Machine-learning estimates for known or invented materials (not first-principles results).

| crystal | space group | method | CO adsorption energy (RPBE) [eV] |
|---|---|---|---|
| CaAl(010) slab | Pnma | ML-RPBE | -1.05 |